Neural-network predictions for materials that may not exist

## CaMg$_2$PN (space group Cmcm)
ML-r²SCAN results
constant-volume specific heat (Cv, 298 K): 0.790 kJ/(kg K)

## HgMgS$_2$ (space group Pmn2$_1$)
ML-r2SCAN+rVV10 results
constant-volume specific heat (Cv, 298 K): 0.314 kJ/(kg K)

## HfAlCrO$_6$ (space group P4$_2$nm)
ML-r²SCAN results
constant-volume specific heat (Cv, 298 K): 0.459 kJ/(kg K)

## Sc3AlSi4O12 (space group P-31m)
ML-r²SCAN results
constant-volume specific heat (Cv, 298 K): 0.713 kJ/(kg K)

## Bi3AsTe6 (space group R3m)
ML-r²SCAN results
constant-volume specific heat (Cv, 298 K): 0.167 kJ/(kg K)

## CuCdMnSnSe$_4$ (space group P4/mmm)
ML-r2SCAN+rVV10 results
constant-volume specific heat (Cv, 298 K): 0.292 kJ/(kg K)

## Sr$_2$Sn$_3$S$_8$ (space group R$\bar{3}$m)
ML-r2SCAN+rVV10 results
constant-volume specific heat (Cv, 298 K): 0.379 kJ/(kg K)

## Bi$_5$K$_3$Cl$_{12}$ (space group R$\bar{3}$c)
ML-r2SCAN+rVV10 results
constant-volume specific heat (Cv, 298 K): 0.306 kJ/(kg K)